Surrogate-model predictions

compound & theory & remark & work per unit area to separate the interface into two free surfaces [J/m2] \\
\hline
Ti$_{5}$Si$_{3}$(10$\bar{1}$0) grown on triclinic HfZrO$_{4}$(001) [baddeleyite (001)] & estimated r2SCAN+rVV10 & this method failed a lab check: work of separation & 2.62 \\
PtGe(011) grown on Ag(110) & estimated r2SCAN+rVV10 & - & 1.79 \\
Ti$_{3}$Al(0001) grown on CaPdF$_{6}$(01$\bar{1}$2) & estimated r2SCAN+rVV10 & this method failed a lab check: work of separation & 6.53 \\
Fm-3m Ir(111) on P63/mmc NiAs(10-11) & estimated r2SCAN+rVV10 & - & 3.25 \\
ZrSi$_{2}$(010) grown on LaMg$_{3}$(110) & estimated r2SCAN+rVV10 & - & 2.5 \\
TiAl(001) grown on Ba$_{2}$CaWO$_{6}$(110) & estimated r2SCAN+rVV10 & this method failed a lab check: work of separation & 2.63 \\
P4/nmm LiOH(001) on Pbca HfO2(001) & estimated r2SCAN+rVV10 & - & 0.42 \\
P63/mcm Hf5Al3N(10-10) on Pbam Ru5Si3(110) & estimated r2SCAN+rVV10 & - & 4.16 \\